| compound | space group | case | theory | remark | result |
|---|---|---|---|---|---|
| In0.3125Ga0.6875As/Al0.0625Ga0.9375As0.25Sb0.75 on InP(001) | - | - | ML-HSE06 with spin–orbit coupling | this method failed a lab check | Ec(Al0.0625Ga0.9375As0.25Sb0.75) - Ec(In0.3125Ga0.6875As) 0.64 eV |
| InNi2Sn14Bi7Au21 | P3m1 | neutral Sn vacancy, Sn-rich | ML-r²SCAN | - | defect formation enthalpy ΔHf 0.82 eV |
| film of Ce(001) on ZrSiO4(100) (zircon type) | - | - | ML-r2SCAN+rVV10 with HSE06 band edges | - | Schottky barrier to the conduction band 1.34 eV |
| LiZr4Se4Cu3Sn4 | I4/m | - | ML-r2SCAN+rVV10 | - | bulk modulus K 85 GPa |
| Ti2Pd3 contact on N-terminated diamond(001) | - | - | ML-r²SCAN | - | interfacial energy γ 1.94 J m⁻² |
| Al4Mg2LiNa | R-3m, rhombohedral | - | ML-r²SCAN | - | bulk modulus K 42.5 GPa |
| Ti2Hf3C | C2/m, monoclinic | (001) face | ML-r²SCAN | - | WF 3.77 eV |
| As2TeSe2 | R-3m, rhombohedral | (0001) face | ML-r2SCAN+rVV10 | - | E_surf 0.19 J m⁻² |
| GaAs/Si0.6875Ge0.3125 on Si(110) | - | - | ML-HSE06 with spin–orbit coupling | this method failed a lab check | Ev(GaAs) - Ev(Si0.6875Ge0.3125) 0.20 eV |
| β-In0.25Ga1.75O3/β-AlIn0.25Ga0.75O3 heterojunction, (010) orientation, at the in-plane lattice constant of β-Al0.5Ga1.5O3 | - | - | an ML model of a dielectric-dependent hybrid with spin–orbit coupling | this method failed a lab check | Ev(β-In0.25Ga1.75O3) - Ev(β-AlIn0.25Ga0.75O3) 0.06 eV |
| IrHg3 | Cmmm | - | ML-r2SCAN+rVV10 | - | shear modulus of elasticity 18.3 GPa |
| InSb | F-43m, cubic | (110) face | ML-r²SCAN | - | r2SCAN-calculated adsorption energy E_ads for CH3 1.22 eV |
| a-W89H11 (density 2.656 g/cm³) | - | - | ML-r2SCAN+rVV10 | a learned potential made the glass | formation energy 0.57 eV per atom |
| Ni4Zr2HfAs4 | Pm, monoclinic | - | ML-r²SCAN | - | estimated energy band gap 0.00 eV |
| SrGePtO5 | C2/c | interstitial H, in the growth that favours it most | ML-r2SCAN with HSE06 band edges | further charges may be stable | ΔHf (EF = E_VBM + Eg/2) 0.62 eV |
| In2Sc5Te2 | Cmce, orthorhombic | - | ML-r²SCAN | - | estimated energy band gap 0.00 eV |
| Nb2OMo2F | I4/mmm, tetragonal | - | ML-r²SCAN | - | bulk modulus K 193 GPa |
| Al2O3/Pd3Mn interface, interfacial oxygen 2 nm⁻² | - | - | ML-r²SCAN | a learned potential made the glass; this method failed a lab check | effective work function 5.35 eV |
| monolayer phosphorene on TiSe2 | - | - | ML-r2SCAN+rVV10 with HSE06 band edges | this method failed a lab check | Schottky barrier to the conduction band 1.27 eV |
| BiInO3/LaScO3 on SrHfO3(001) | - | - | an ML model of a dielectric-dependent hybrid with spin–orbit coupling | this method failed a lab check | Ec(LaScO3) - Ec(BiInO3) 1.91 eV |
| In3BrF2 | Pn-3m, cubic | - | ML-r2SCAN+rVV10 | - | electron band mass 0.36 mₑ |
| Tl6OF11 | P-1, triclinic | - | ML-HSE | - | estimated energy band gap 2.45 eV |
| Cr contact on Ga2AsP(001) | - | - | ML-r²SCAN | - | interfacial energy γ 1.52 J m⁻² |
| LaMgRhP2 | I-4m2 | - | ML-r²SCAN | - | estimated energy band gap 0.00 eV |